Predictions of a model fitted to DFT for real and hypothetical materials (not simulated directly).

Calculations on hexagonal Ba$_3$InP$_3$ (P6$_3$/m, No. 176) with ML-HSE06, on the structure from r2SCAN yield an ion-clamped dielectric constant from the HSE06 hybrid functional of 7.1. With ML-HSE06, on the structure from r2SCAN+rVV10, we obtain for orthorhombic LiTl$_4$Ag$_3$Ge$_4$Se$_{16}$ (Ima2, No. 46) an ion-clamped dielectric constant from the HSE06 hybrid functional of 7.8.